Surrogate-model predictions

3C-SiC [F-43m], Mg on Si's site next to O on C's site / ML-estimated HSE06 hybrid DFT (remark: shallow levels aren't counted) / (+/0) charge transition level above the VBM: 0.21 eV
monoclinic hafnium oxide [P21/c, No. 14], N_i-Al_Hf pair / ML-HSE06 hybrid DFT (remark: shallow levels aren't counted) / (4+/2+) charge transition level above the VBM: 0.43 eV